Estimates for ideal, clean interfaces

When Fm-3m PbS(110) on Fd-3m MgAl2O4(100) is calculated with ML-estimated r2SCAN+rVV10, the work of separation is 1.03 J/m².